1. Be<sub>3</sub>Au gate on a-SiO<sub>2</sub>: ML-DFT (r2SCAN) (remark: a learned potential made the glass; this method failed a lab check) effective work function (EWF) 4.02 eV
2. Co<sub>3</sub>Ru gate on a-SiO<sub>2</sub>: ML-DFT (r2SCAN) (remark: a learned potential made the glass; this method failed a lab check) effective work function (EWF) 4.28 eV
3. crystalline Mo<sub>3</sub>TiN<sub>4</sub> gate on a-ZrO<sub>2</sub>: ML-DFT (r2SCAN) (remark: a learned potential made the glass; this method failed a lab check) effective work function (EWF) 3.80 eV
4. crystalline TiSiN<sub>2</sub> gate on a-HfO<sub>2</sub>: ML-DFT (r2SCAN) (remark: a learned potential made the glass; this method failed a lab check) effective work function (EWF) 3.71 eV